Compound	Space group	Method	Plasma frequency [eV]
tetragonal Nd2Bi4B2Mo3Rh4	P4/mbm	ML-r2SCAN	2.2